ML estimates for possibly hypothetical materials (not simulated directly)

[ML-r2SCAN] K₃CoO₂ in Pnma: specific heat at constant volume at 298 K = 0.65 J g⁻¹ K⁻¹
[ML-r2SCAN+U shifted to the HSE06 gap] Fr₄CuAg₃F₂₄ in Cm: optical birefringence (λ → ∞) = 0.10
[ML-r2SCAN+rVV10 with HSE06 band edges] R-3 MnTiO3(0001) on C2/c CaGa4O7(20-1): conduction band offset ΔE_c (positive if lower in CaGa₄O₇) = 0.2 eV
[ML-r2SCAN] Y₂SiRu₃ in P6₃/mmc: resistivity–mean free path product along the worst axis = 20 ×10⁻¹⁶ Ω m²